Q: What does ML-r2SCAN+rVV10, against HSE06's band edges give for interstitial H in NaCuSnTe2 (space group Pnma)?
A: The energy separation between the deepest defect level and the nearest band edge is 0.385 eV.